Formula	Symmetry	System	Method	Remark	ε(+/0) − E_v [eV]
SrMg₃SiN₄	I4₁/a, no. 88	nickel substituting for magnesium	ML-hybrid DFT (HSE06)	further charges may be stable	0.8
K8Tl2InBi2F24	C2	F vacancy	ML-r2SCAN with HSE06 band edges	further charges may be stable	1.7